Estimates, from a fitted model

Each compound, then its ML-estimated bulk modulus B [GPa]
Mn0.9408Tl0.0392Fe0.01Sn0.97Sc0.04Au2O6, 140
MgN<sub>2</sub>, 86
Ba<sub>0.42</sub>Ni<sub>4</sub>Sn<sub>7.34</sub>Sb<sub>4.66</sub>, 84
Tm<sub>2</sub>ZrS<sub>5</sub>, 90
Y<sub>3</sub>Co<sub>3</sub>O, 95
Sc<sub>4</sub>V<sub>2</sub>O<sub>11</sub>, 138
CeSiS4, 52
manganese(II) phosphide (Mn<sub>3</sub>P<sub>2</sub>), 105
B<sub>2</sub>BaO<sub>7</sub>W, 57
Pd3C, 177
Ag2AlMn (Fm-3m), 93
LiNi2Si2P4, 105
Sr<sub>2</sub>SnSe<sub>5</sub>S, 36.8
LuO(NO3), 90
Te<sub>3</sub>O, 24.7
Zn<sub>0.7178</sub>Ca<sub>0.0222</sub>Fe<sub>0.18</sub>Mg<sub>0.08</sub>Al<sub>1.99</sub>O<sub>4</sub> (Fd-3m, cubic), 212